Estimates for ideal, clean interfaces

With estimated r²SCAN+rVV10, we obtain for orthorhombic Sr2PdO3(001) grown on tetragonal MgF2(100) an ideal work of separation of 0.4 J/m2.